Values estimated by a neural network for materials that may not exist (not calculations)

Task: estimate the ML-r2SCAN with HSE06 band edges result for Ti3SiC2 on AlP(110) (remark: this method failed a lab check).
Answer: p-SBH 1.83 eV

Q: What does ML-r2SCAN with HSE06 band edges give for antimony on an aluminum nitride (0001) substrate (remark: this method failed a lab check)?
A: The p-SBH is 3.72 eV.

Task: estimate the ML-r2SCAN with HSE06 band edges result for LaSi on Ge(001) (remark: this method failed a lab check).
Answer: p-SBH 0.29 eV

Q: What does ML-r2SCAN with HSE06 band edges give for hafnium disilicide on a germanium(001) substrate (remark: this method failed a lab check)?
A: The p-SBH is 0.19 eV.

Q: What does ML-r2SCAN with HSE06 band edges give for Ru2B3 on InAlP2(001) (remark: this method failed a lab check)?
A: The p-SBH is 1.19 eV.

Q: What does ML-r2SCAN with HSE06 band edges give for ZrCr2 on a gallium nitride (0001) substrate (remark: this method failed a lab check)?
A: The p-SBH is 2.56 eV.

Task: estimate the ML-r2SCAN with HSE06 band edges result for MgGa2 on a SiGe(001) substrate (remark: this method failed a lab check).
Answer: p-SBH 0.44 eV

Q: What does ML-r2SCAN with HSE06 band edges give for ZrNi on GaP(001) (remark: this method failed a lab check)?
A: The p-SBH is 1.23 eV.

Q: What does ML-r2SCAN with HSE06 band edges give for PtSn2 on a diamond(110) substrate (remark: this method failed a lab check)?
A: The p-SBH is 1.16 eV.

Task: estimate the ML-r2SCAN with HSE06 band edges result for Hf5Ge3 on a diamond(110) substrate (remark: this method failed a lab check).
Answer: p-SBH 1.08 eV

Task: estimate the ML-r2SCAN with HSE06 band edges result for Sc3In on a silicon(001) substrate, with Al segregation (remark: this method failed a lab check).
Answer: p-SBH 0.94 eV

Task: estimate the ML-r2SCAN with HSE06 band edges result for Pt5Ga3 on 3C-SiC(001) (remark: this method failed a lab check).
Answer: p-SBH 1.47 eV

Task: estimate the ML-r2SCAN with HSE06 band edges result for TaPt3 on a germanium(001) substrate (remark: this method failed a lab check).
Answer: p-SBH 0.02 eV

Task: estimate the ML-r2SCAN with HSE06 band edges result for MoB on Cd2SeTe(001) (remark: this method failed a lab check).
Answer: p-SBH 0.99 eV

Q: What does ML-r2SCAN with HSE06 band edges give for Ti3Pd5 on a silicon(001) substrate, with Ge segregation (remark: this method failed a lab check)?
A: The p-SBH is 0.63 eV.

Task: estimate the ML-r2SCAN with HSE06 band edges result for ZrW2 on a silicon(001) substrate, with Sb segregation (remark: this method failed a lab check).
Answer: p-SBH 0.84 eV

Task: estimate the ML-r2SCAN with HSE06 band edges result for NbCr2 on a zinc oxide (0001) substrate (remark: this method failed a lab check).
Answer: p-SBH 3.07 eV

Q: What does ML-r2SCAN with HSE06 band edges give for Sc3In on InP(001) (remark: this method failed a lab check)?
A: The p-SBH is 1.24 eV.

Q: What does ML-r2SCAN with HSE06 band edges give for ruthenium aluminide on an AlGaN2(0001) substrate (remark: this method failed a lab check)?
A: The p-SBH is 2.19 eV.

Task: estimate the ML-r2SCAN with HSE06 band edges result for Hf5Sn3 on a H-terminated diamond(111) substrate (remark: this method failed a lab check).
Answer: p-SBH 0.65 eV

Q: What does ML-r2SCAN with HSE06 band edges give for strontium monosilicide on an O-terminated diamond(001) substrate (remark: this method failed a lab check)?
A: The p-SBH is 1.96 eV.

Task: estimate the ML-r2SCAN with HSE06 band edges result for ScNi on a gallium nitride (000-1) substrate (remark: this method failed a lab check).
Answer: p-SBH 2.88 eV

Q: What does ML-r2SCAN with HSE06 band edges give for CrP2 on Ge(001) (remark: this method failed a lab check)?
A: The p-SBH is 0.09 eV.

Q: What does ML-r2SCAN with HSE06 band edges give for vanadium dihydride on an AlGaN2(000-1) substrate (remark: this method failed a lab check)?
A: The p-SBH is 2.48 eV.